Surrogate-model predictions

film of Pd₃Te₂(010) on Pt₂Si(100)
functional: ML-predicted r2SCAN+rVV10
work of separation: 2.35 J/m²

film of body-centered cubic W(110) on As₂Te₃(100)
functional: ML-predicted r2SCAN+rVV10
remark: this method failed a lab check: work of separation
work of separation: 2.72 J/m²

film of CuS(0001) on TiAl₃(112)
functional: ML-predicted r2SCAN+rVV10
work of separation: 1.94 J/m²

film of SrCaGe(001) on SrMg₂N₂(0001)
functional: ML-predicted r2SCAN+rVV10
work of separation: 0.89 J/m²

Pm-3m TiTc(110) on P41212 SiO2(100)
functional: ML-predicted r2SCAN+rVV10
remark: this method failed a lab check: work of separation
work of separation: 2.6 J/m²

P21/m NbSe3(10-1) on I4/mmm MoSi2(001)
functional: ML-predicted r2SCAN+rVV10
work of separation: 0.68 J/m²

Cu(111) in contact with LaPO₄(001) (monazite type)
functional: ML-predicted r2SCAN+rVV10
remark: this method failed a lab check: a work of adhesion's change between two substrates
work of separation: 0.71 J/m²

film of Sb(0001) on MgI₂(011̄1)
functional: ML-predicted r2SCAN+rVV10
remark: this method failed a lab check: work of separation
work of separation: 0.25 J/m²

Cmcm CaAg(001) on C2/m TaSb2(001)
functional: ML-predicted r2SCAN+rVV10
work of separation: 1.78 J/m²

P-3m1 Ge2Sb2Te5(0001) on Fm-3m Rb2Se(111)
functional: ML-predicted r2SCAN+rVV10
work of separation: 0.21 J/m²

film of V(100) on RbLaS₂(101̄4)
functional: ML-predicted r2SCAN+rVV10
remark: this method failed a lab check: work of separation
work of separation: 1.16 J/m²

film of Bi₄Se₃(0001) on Nb(111)
functional: ML-predicted r2SCAN+rVV10
work of separation: 2.97 J/m²

film of NiSi(111) on Pd₂Si(112̄1)
functional: ML-predicted r2SCAN+rVV10
work of separation: 3.17 J/m²

film of ZrSiS(001) on MgNb₂O₆(110)
functional: ML-predicted r2SCAN+rVV10
remark: this method failed a lab check: work of separation
work of separation: 0.5 J/m²

Pnnm PtGe2(010) on Fm-3m Ir(111)
functional: ML-predicted r2SCAN+rVV10
work of separation: 3.3 J/m²

film of LaS(100) on TiO₂(100) [P4₂/mnm]
functional: ML-predicted r2SCAN+rVV10
remark: this method failed a lab check: work of separation
work of separation: 1.55 J/m²

Pm-3m YZn(111) on Im-3m W(111)
functional: ML-predicted r2SCAN+rVV10
work of separation: 3.64 J/m²

Pm-3m NbO(100) on Fm-3m Au(100)
functional: ML-predicted r2SCAN+rVV10
work of separation: 3.27 J/m²

film of RbCaF₃(100) on InGaP₂(100) [zincblende (110)]
functional: ML-predicted r2SCAN+rVV10
work of separation: 0.51 J/m²

I4/mmm TiH2(101) on R-3m KPrTe2(0001)
functional: ML-predicted r2SCAN+rVV10
remark: this method failed a lab check: work of separation
work of separation: 0.28 J/m²

film of Pt₃Si(111̄) on CuAl₂(110)
functional: ML-predicted r2SCAN+rVV10
work of separation: 3.78 J/m²

P63mc InN(11-20) on R-3m CuRhO2(01-12)
functional: ML-predicted r2SCAN+rVV10
work of separation: 1.66 J/m²

film of TaSi₂(0001) on RuAl(110)
functional: ML-predicted r2SCAN+rVV10
work of separation: 4.86 J/m²

film of MnSb(101̄0) on Cu₂GeTe₃(010)
functional: ML-predicted r2SCAN+rVV10
work of separation: 1.15 J/m²